Estimates, from a fitted model

ML-estimated lattice thermal conductivity [W/(m K)]:
TeAuSn is 1.25
silver mercury tin telluride Ag₂HgSnTe₄ is 0.51
iron oxide Fe₇O₃ (space group Pnma, orthorhombic) is 7.3
barium gallium antimonide Ba₃GaSb₃ is 0.81
La₃Co₀.₆₅Au₀.₃₅ intermetallic is 1.07
Li0.515Ag0.496In0.6138Bi0.4092Te1.966 is 0.52
barium silver tin sulfide Ba₄Ag₈Sn₃S₁₄ is 0.491
strontium iron osmium antimonide Sr₀.₉₄Fe₃.₉₈Os₀.₀₂Sb₁₂.₀₈ is 1.73
Y3AlCuSe7 is 1.32
GeTeS (space group F-43m, cubic) is 2.29
tin bismuth iodide SnBi₂I is 0.73
cadmium chromium gallium sulfide CdCr₁.₇Ga₀.₃S₄ is 6.6
ScCuPb intermetallic is 6.3
ytterbium terbium iron antimonide Yb₀.₉₀₂₄Tb₀.₀₃₇₆Fe₄Sb₁₂.₀₇ (space group Im-3, cubic) is 1.20
NdTlPt intermetallic (space group P-62m, hexagonal) is 2.17
CaNi₂Mn₂ intermetallic is 6.9
strontium telluride SrTe₂ is 1.47
Ag₂MgGeSe₄ is 0.390
GaMn₆Ca₃Sr₃Sb₉ is 1.46
Cd₃Zn₂P₄Se₁₁ is 1.23
CuMgNdLiGe₂ is 3.54
Cd₃SnEuP₂As₂ is 1.40
lutetium telluride Lu₄Te₃ is 2.32
BiSr₄SO is 1.30